Learned estimates of DFT results for known or invented materials.

Task: estimate the ML-r2SCAN+rVV10 result for rhombohedral CdNa$_4$P$_2$ (R-3m, no. 166) (remark: without LO-TO splitting).
Answer: highest phonon wavenumber at q = 0 (without LO–TO splitting) 355 1/cm